At the ML-r2SCAN with HSE06 band edges level, a sulfur-for-phosphorus substitution in aluminum phosphide in #216 (remark: further charges may be stable) shows a donor level (+1/0) above E_v of 2.3 eV.

At the ML-HSE06 level, a nitrogen vacancy in ZnWN₂ in #194 (remark: further charges may be stable) shows a donor level (+1/0) above E_v of 0.4 eV.

According to ML-r2SCAN with HSE06 band edges, a gadolinium-for-lanthanum substitution in La₂MoO₆ in #142 (remark: further charges may be stable; 4f levels left out) has a donor level (+1/0) above E_v of 0.8 eV.

According to ML-HSE06, interstitial oxygen in Ca₅Ti₃O₁₁ in #2 (remark: further charges may be stable) has a donor level (+1/0) above E_v of 0.9 eV.

At the ML-HSE06 level, antisite sulfur on the aluminum sublattice in Al₂TeS₂ in #9 (remark: further charges may be stable) shows a donor level (+1/0) above E_v of 0.8 eV.

At the ML-HSE06 level, a lithium-for-hydrogen substitution in tetrafluorophosphorane in #19 (remark: further charges may be stable) shows a donor level (+1/0) above E_v of 2.0 eV.

According to ML-r2SCAN with HSE06 band edges, interstitial hydrogen in ThVO₃ in #62 (remark: further charges may be stable) has a donor level (+1/0) above E_v of 1.4 eV.

According to ML-HSE06, a gallium-for-magnesium substitution in magnesium cyanamide in #166 (remark: further charges may be stable) has a donor level (+1/0) above E_v of 3.3 eV.